Approximate values from a learned model for materials that may not exist (not calculations):

With ML-r2SCAN, we obtain for Mg3Ni6Zn2 (Im-3m, no. 229) a R_min at the reflectivity dip of 46 %.
With ML-r2SCAN, we obtain for YPdN (Cmcm, no. 63) a R_min at the reflectivity dip of 32 %.
Calculations on W2IrFeCu2In2 (P-4m2, no. 115) with ML-r2SCAN yield a R_min at the reflectivity dip of 49 %.
With ML-r2SCAN+rVV10, we obtain for La2CoZnBi (P4/mmm, no. 123) a R_min at the reflectivity dip of 45 %.